Estimates, from a fitted model

# ML-estimated zero-frequency dielectric constant; ML-estimated modulus of rigidity [GPa]
Ba$_6$P$_2$CuO$_{12}$ is 11 30
CoIO4 is 8 27
Sr$_3$YbRhS$_6$ is 13 30
BaTeRuO$_6$ is 12 35
CaTe$_2$PbO$_6$ is 14 22
NiCu$_3$H$_6$Cl$_2$O$_6$ is 6.9 25
Bi$_{0.4}$Y$_{0.6}$VO$_4$ [#141] is 21 42
Er$_2$(CrO$_4$)$_3$ is 9 27
Li$_2$MnS$_2$O$_6$ is 6.8 23
PTiB$_{0.85}$N$_{0.15}$O$_6$ is 11 48
Ba2Yb0.96Ho0.04NbCe0.018O6.036 [Fm-3m] is 35 72
Li$_4$SN$_2$O$_2$ is 6.8 25
Sr$_2$Mg$_{0.86}$Zn$_{0.14}$WO$_6$ is 19 75
Mg$_3$PdO$_2$(BiO$_3$)$_2$ is 16 56
K$_4$Ag$_5$B$_3$O$_9$ is 8 14
Eu$_4$Ge$_3$O$_{12}$ is 12 51
PrNbO$_4$ is 19 51
Ba$_2$YNbGd$_{0.0032}$Ce$_{0.0128}$O$_{6.032}$ is 43 80
Cs$_4$Sn$_3$ICl$_9$ is 20 8
TbSiNbO$_6$ is 18 70
Ba3Y4S9 is 16 31
Sn$_{0.92}$Zr$_{0.08}$Te is 160 21
K2Zn3Ga2O7 is 9 35
Bi$_{0.5}$Na$_{0.5}$Ti$_{0.52}$Zr$_{0.48}$O$_3$ is 150 53